Neural-network predictions for known or invented materials:

Calculations on Sn incorporated on the P sublattice in tetragonal ordered Cd0.5Zn0.5SiP2 [I-4] with an ML model of the study of a defect (r2SCAN, against HSE06's band edges) (remark: further charges may be stable) yield a defect's formation energy in mid-gap, under the growth that favours it of 1.7 eV.
Calculations on Ni(001) on Al-ended Ta2AlC(0001) (211 MAX structure) with ML-r2SCAN+rVV10 (remark: this method failed a lab check) yield a work of separation of 4.8 J/m².
Calculations on Au4InSn3 [Cmmm] with ML-DFT-r2SCAN yield a bulk modulus of 84 GPa.
With ML-DFT-r2SCAN, we obtain for Zr6CuAl [I4/mmm] a mean linear thermal expansion at 300 K of 8 ppm/K.
With ML-DFT-r2SCAN, we obtain for hexagonal Hf4GaN3 [P6_3/mmc] a shear modulus of 137 GPa.
With ML-r2SCAN, quasi-harmonic to first order, we obtain for trigonal Re6Sr4O19 [P-3m1] a mean linear thermal expansion at 300 K by r2SCAN of 4 10⁻⁶/K.
With ML-r2SCAN+rVV10, we obtain for amorphous Al55Y26Si19 oxide (remark: a learned potential made the glass) a Young's modulus of 116 GPa.
With ML-r2SCAN+rVV10, we obtain for orthorhombic Bi4Ag4Ba3 [Immm] a bulk modulus of 46 GPa.
Calculations on the triclinic In4PtTl2Se8(011) surface [P-1] with ML-r2SCAN+rVV10 yield an ionization potential of 5.3 eV.
Calculations on orthorhombic La2BaO4 [Pnma] with ML-DFT-HSE06 yield a formation energy of -3.2 eV per atom.
Calculations on amorphous Sb19Ge21Ti5S55 with ML-r2SCAN+D3 (remark: a learned potential made the glass) yield a formation energy of -0.3 eV/atom.
With an ML model of a dielectric-dependent hybrid + SOC, we obtain for La0.5Bi0.5Sc0.25Lu0.75O3/Ba0.5Ca0.5Zr0.25Hf0.75O3 on PbSnO3(001) (remark: this method failed a lab check) a hole barrier from the first layer into the second of 1.4 eV.